Learned estimates of DFT results for known or invented materials (not simulated directly)

| Crystal | Functional | Interface energy per unit area [J/m²] |
|---|---|---|
| Mo₃S₄/GaAs (100) | ML-DFT (r2SCAN) | 0.72 |